ML-r2SCAN+rVV10 predicts that non-crystalline Si0.089B0.625C0.286:H (44 at.% H, mass density 1.583 g cm⁻³) (remark: a learned potential made the glass) has an E-modulus of 71 GPa.